Estimated by a model fitted to DFT

P4/mmm TaRu(101) deposited on R-3m CuInO<sub>2</sub>(01-12) / estimated r²SCAN+rVV10 (remark: this method failed a lab check: work of separation) / work of separation: 2.58 J/m²
Im-3m Li(100) deposited on Cmcm YGe<sub>3</sub>(001) / estimated r²SCAN+rVV10 / work of separation: 1.93 J/m²
Pn-3m Cu<sub>2</sub>O(110) deposited on P4/nmm LaCuOSe(102) / estimated r²SCAN+rVV10 / work of separation: 1.49 J/m²
Pbam Y4C5(010) on Fdd2 Y3Ge5(010) / estimated r²SCAN+rVV10 / work of separation: 1.82 J/m²
P6<sub>3</sub>/mmc AlTi<sub>4</sub>N<sub>3</sub>(0001) deposited on Pnma Pt<sub>3</sub>Ge<sub>2</sub>(100) / estimated r²SCAN+rVV10 / work of separation: 4.8 J/m²
R-3m CdCl<sub>2</sub>(0001) deposited on P2<sub>1</sub>/m PbTi<sub>3</sub>O<sub>7</sub>(001) / estimated r²SCAN+rVV10 / work of separation: 0.36 J/m²
Fm-3m Co<sub>2</sub>FeGa(100) deposited on Pm-3m Mg<sub>3</sub>NF<sub>3</sub>(100) / estimated r²SCAN+rVV10 (remark: this method failed a lab check: work of separation) / work of separation: 2.24 J/m²
C2/m Nb2Se(001) on P63/mmc Ti2GaN(10-11) / estimated r²SCAN+rVV10 / work of separation: 1.64 J/m²
P6<sub>3</sub>/mmc Ti<sub>2</sub>GaN(0001) deposited on I4/mmm Pt<sub>2</sub>Si(101) / estimated r²SCAN+rVV10 / work of separation: 4.41 J/m²
Fd-3m HfMo<sub>2</sub>(111) deposited on F-43m InSb(110) / estimated r²SCAN+rVV10 (remark: this method failed a lab check: work of separation) / work of separation: 2.76 J/m²
I-42d CuPN<sub>2</sub>(100) deposited on R-3m Bi<sub>4</sub>Te<sub>3</sub>(10-14) / estimated r²SCAN+rVV10 / work of separation: 1.35 J/m²
Pm-3m PaIr<sub>3</sub>(100) deposited on Im-3m Na(110) / estimated r²SCAN+rVV10 / work of separation: 1.89 J/m²
C2/m In2Si2O7(010) on I4/mmm Ba2ZnN2(110) / estimated r²SCAN+rVV10 / work of separation: 1.98 J/m²
Pm-3m YPt<sub>3</sub>(110) deposited on Fm-3m Au(100) / estimated r²SCAN+rVV10 / work of separation: 3.32 J/m²
P6<sub>3</sub>/mmc GaS(0001) deposited on I4/mmm Ba<sub>2</sub>PbO<sub>4</sub>(112) / estimated r²SCAN+rVV10 / work of separation: 0.29 J/m²
Pm-3m ZrRu(111) deposited on Fd-3m LaRh<sub>2</sub>(111) / estimated r²SCAN+rVV10 / work of separation: 3.13 J/m²